# A fitted model's guesses for real and hypothetical materials (not simulated directly)

monoclinic Pt2Te3 (C2/m, monoclinic), neutral Pt monovacancy (V_Pt), Pt-rich conditions by ML-r²SCAN+rVV10 => defect formation enthalpy ΔHf 1.2 eV
monoclinic MgN2Zr (P21, monoclinic), neutral N monovacancy (V_N), N-rich conditions by ML-r²SCANh => defect formation enthalpy ΔHf 3.8 eV
monoclinic Nb2PtS6 (C2/m, monoclinic), neutral S monovacancy (V_S), S-rich conditions by ML-r2SCAN => defect formation enthalpy ΔHf 1.6 eV
tetragonal In3LaTe6 (P4/ncc, tetragonal), neutral In monovacancy (V_In), In-rich conditions by ML-r²SCAN+rVV10 => defect formation enthalpy ΔHf 2.6 eV
NaSm3SiS7 (P63), neutral Sm vacancy, Sm-rich by ML-r2SCAN => defect formation enthalpy ΔHf 9.0 eV
KLaSi2O6 (C2/c), neutral O vacancy, O-rich by ML-r2SCAN => defect formation enthalpy ΔHf 5.9 eV
Ti3SiC2 (P63/mmc), neutral Ti vacancy, Ti-rich by ML-r2SCAN => defect formation enthalpy ΔHf 5.2 eV
orthorhombic BiLaS5Sn (Pnma, orthorhombic), neutral S monovacancy (V_S), S-rich conditions by ML-r²SCAN+rVV10 => defect formation enthalpy ΔHf 1.1 eV
Y6ScZn10In2Pd3 (Immm), neutral In vacancy, In-rich by ML-r2SCAN => defect formation enthalpy ΔHf 2.1 eV
orthorhombic S5Sm2Sr2 (Ima2, orthorhombic), neutral Sr monovacancy (V_Sr), Sr-rich conditions by ML-r2SCAN => defect formation enthalpy ΔHf 6.7 eV
tetragonal molybdenum digermanide (MoGe2) (I4/mmm, tetragonal), neutral Mo monovacancy (V_Mo), Mo-rich conditions by ML-r2SCAN => defect formation enthalpy ΔHf 2.2 eV
orthorhombic C2GdNi (Amm2, orthorhombic), neutral Gd monovacancy (V_Gd), Gd-rich conditions by ML-r2SCAN => defect formation enthalpy ΔHf 3.8 eV
Cu7Co (Im-3m), neutral Cu vacancy, Cu-rich by ML-r2SCAN => defect formation enthalpy ΔHf 1.1 eV
La2ZnBO6 (P21/c), neutral O vacancy, O-rich by ML-r2SCAN => defect formation enthalpy ΔHf -0.3 eV
trigonal Mg2N10Ti9 (P-3m1, trigonal), neutral N monovacancy (V_N), N-rich conditions by ML-r2SCAN => defect formation enthalpy ΔHf 3.0 eV
monoclinic N2Ti3 (C2/m, monoclinic), neutral N monovacancy (V_N), N-rich conditions by ML-r2SCAN => defect formation enthalpy ΔHf 4.0 eV